Machine-learning estimates, not calculations

ThTe (110)/BiI₃ (01-12) interface | estimated r2SCAN+rVV10 (remark: this method failed a lab check: work of separation) | work of interfacial separation 1.1 J/m^2
P63/mmc Tm(0001) on I41/amd YSi2(103) | estimated r2SCAN+rVV10 | work of interfacial separation 2.6 J/m^2
AlTi₄N₃ (0001)/TaB₂ (10-11) interface | estimated r2SCAN+rVV10 | work of interfacial separation 4.7 J/m^2
Sr₂NBr (10-14)/rhombohedral BaTiO₃ (11-20) interface | estimated r2SCAN+rVV10 | work of interfacial separation 0.8 J/m^2